# Approximate values from a learned model for known or invented materials

| formula | space group | theory | estimated energy gap [eV] |
|---|---|---|---|
| triclinic YAgSnSe3 | P-1, No. 2 | ML-DD-r2SCANH with spin-orbit coupling | 1.65 |
| triclinic ordered AgInTe0.5S1.5 | P1, No. 1 | ML-HSE06 with spin-orbit coupling | 1.36 |
| β-BaMo2O6(TeO3) | - | ML-GW (G₀W₀@HSE06) | 5.11 |
| trigonal Y4SnPo2Te2S2 | P-3m1, No. 164 | ML-HSE06 | 0.57 |
| tetragonal CaTe3 | P4/mmm, No. 123 | ML-HSE06 | 0.00 |
| orthorhombic Ca2NbO3N | Cmcm, No. 63 | ML-HSE06 | 1.94 |
| hexagonal Na2Ta3S6 | P-62m, No. 189 | ML-HSE06 | 0.00 |
| tetragonal NaHgCdInTe4 | I-4, No. 82 | ML-HSE06 | 1.35 |
| C4H5O4NSe | P-1 | ML-HSE06 | 4.22 |
| tetragonal HfSeMoO6 | P42nm, No. 102 | ML-HSE06 | 2.11 |
| orthorhombic ordered Sr1.8Ca1.2BeO4 | Ibam, No. 72 | ML-HSE06 | 5.03 |
| orthorhombic ScMgGaS4 | Imma, No. 74 | ML-HSE06 | 1.37 |
| hexagonal In3Mo2S7 | P-6, No. 174 | ML-HSE06 | 1.42 |
| monoclinic ordered Ba2Sb2Te2.5Se2.5 | P21/c, No. 14 | ML-HSE06 | 1.16 |
| rhombohedral BiAs3 | R-3m, No. 166 | ML-HSE06 | 0.00 |
| monoclinic LuAlO4 | P2/c, No. 13 | ML-HSE06 | 6.00 |